At the ML-r2SCAN+rVV10 with HSE06 band edges level, a v_Sn center in Ag2CdSnTe4 (I-4) (remark: further charges may be stable) shows an acceptor ionization energy (0/-1) of 0.62 eV.
At the ML-r2SCAN with HSE06 band edges level, InGaP2(001) contacted by HfRh3 (remark: this method failed a lab check) shows an n-SBH of 0.79 eV.
According to ML-DFT-r2SCAN, the (30-2) TaSbS5 surface (P2_1/c) (from the bulk band edges) has a VBM depth below vacuum of 5.87 eV.
According to ML-r2SCAN and PBEsol+U, BaScBS4 (P2_1/m) has a static ε_r of 16.2.